Machine-learning estimates, not calculations

With ML-predicted hybrid DFT (HSE06), we obtain for the Zr_Hf–Hᵢ center in monoclinic HfO₂ (No. 14) a binding energy (positive if they attract) (between neutral defects) of 0.21 eV.

With ML-estimated hybrid DFT (HSE06), we obtain for the Li_Si–Cᵢ center in β-Si₃N₄ a binding energy (positive if they attract) (Li_Si(-2) + C_i(+1) → Li_Si–C_i(-1)) of 3.8 eV.

With estimated hybrid DFT (HSE06), we obtain for a vacancy of C next to interstitial Co in 4H-SiC (P63mc) a binding energy (positive if they attract) (between neutral defects) of 3.09 eV.

Calculations on the Sb_Ga–Liᵢ center in GaAs with surrogate hybrid DFT (HSE06) yield a binding energy (positive if they attract) (Sb_Ga(+2) + Li_i(+1) → Sb_Ga–Li_i(+3)) of -0.67 eV.

Calculations on the V_N–Cᵢ center in GaN with ML-estimated hybrid DFT (HSE06) yield a binding energy (positive if they attract) (v_N(+1) + C_i(+2) → v_N–C_i(+3)) of 0.58 eV.

Calculations on the Mg_Al–Clᵢ center in corundum (Al₂O₃) with estimated hybrid DFT (HSE06) yield a binding energy (positive if they attract) (Mg_Al(0) + Cl_i(+1) → Mg_Al–Cl_i(+1)) of 1.13 eV.

With ML-estimated hybrid DFT (HSE06), we obtain for the Be_Ga–P_In center in InGaZnO₄ (No. 10) (ordered arrangement of the alloy atoms) a binding energy (positive if they attract) (Be_Ga(-1) + P_In(+2) → Be_Ga–P_In(+1)) of 0.77 eV.

Calculations on Mn on Zr's site next to N on O's site in HfZrO4 (Pc) (an ordered alloy) with surrogate hybrid DFT (HSE06) yield a binding energy (positive if they attract) (Mn_Zr(0) + N_O(0) → Mn_Zr–N_O(0)) of 1.03 eV.

Calculations on Ca on Si's site next to a vacancy of O in alpha-quartz SiO2 (P3221) with surrogate hybrid DFT (HSE06) yield a binding energy (positive if they attract) (Ca_Si(-1) + v_O(+2) → Ca_Si–v_O(+1)) of 5.05 eV.

Calculations on the Si_C–Sn_C center in diamond (C) with surrogate hybrid DFT (HSE06) yield a binding energy (positive if they attract) (Si_C(0) + Sn_C(0) + h⁺ → Si_C–Sn_C(+1)) of -2 eV.

Calculations on the Ag_In–P_In center in InP with surrogate hybrid DFT (HSE06) yield a binding energy (positive if they attract) (Fermi level at the conduction band's bottom) of 0.64 eV.

With estimated hybrid DFT (HSE06), we obtain for the Ge_Si–Nb_Si center in Si a binding energy (positive if they attract) (between neutral defects) of 0.05 eV.

Calculations on the Li_Zr–P_Zr center in monoclinic ZrO₂ (No. 14) with ML-hybrid DFT (HSE06) yield a binding energy (positive if they attract) (Li_Zr(-3) + P_Zr(+1) → Li_Zr–P_Zr(-2)) of 1.32 eV.

With surrogate hybrid DFT (HSE06), we obtain for the Mg_Zn–N_Te center in ZnTe a binding energy (positive if they attract) (Mg_Zn(0) + N_Te(-1) → Mg_Zn–N_Te(-1)) of 0.51 eV.

Calculations on the N_O–Crᵢ center in α-quartz GeO₂ (No. 152) with ML-hybrid DFT (HSE06) yield a binding energy (positive if they attract) (N_O(-1) + Cr_i(+1) → N_O–Cr_i(0)) of 1.71 eV.

Calculations on Cu on B's site next to F on N's site in h-BN (P63/mmc) with ML-predicted hybrid DFT (HSE06) yield a binding energy (positive if they attract) (between neutral defects) of 6.47 eV.

Calculations on the Fe_Al–Fe_Al center in AlN with surrogate hybrid DFT (HSE06) yield a binding energy (positive if they attract) (Fe_Al(-1) + Fe_Al(-1) → Fe_Al–Fe_Al(-2)) of -0.31 eV.

With estimated hybrid DFT (HSE06), we obtain for the Al_Sc–B_Sc center in C-type Sc₂O₃ a binding energy (positive if they attract) (Al_Sc(0) + B_Sc(0) → Al_Sc–B_Sc(0)) of 0.4 eV.